Y2C on a diamond(110) substrate by ML-r2SCAN meta-GGA => specific interfacial energy 3.45 J/m2
CuGa2 on a diamond(001) substrate by ML-r2SCAN meta-GGA => specific interfacial energy 3.81 J/m2
TaPd2 on a ZnS(001) substrate by ML-r2SCAN meta-GGA => specific interfacial energy 1.02 J/m2
LaSe on a diamond(111) substrate by ML-r2SCAN meta-GGA => specific interfacial energy 3.57 J/m2